compound; symmetry; theory; resistivity times mean free path [×10⁻¹⁶ Ω m²]
Sc3Pd4Ni2; P-3m1; ML-r2SCAN; 17.4
HfZr2Ta6Cr4Mo5; Cm; ML-r2SCAN; 14.6
SmP4Ge2; P4_2/mnm; ML-r2SCAN; 34.7
Zr2RuSn2; C2/m; ML-r2SCAN; 27.8
ScOGa4; Cmcm; ML-r2SCAN; 19.4
La4As3F; Cmmm; ML-r2SCAN+rVV10; 25.2
Hf6CrBi2; P-62m; ML-r2SCAN; 29.2
Ti7Zr2; P-31m; ML-r2SCAN; 14.4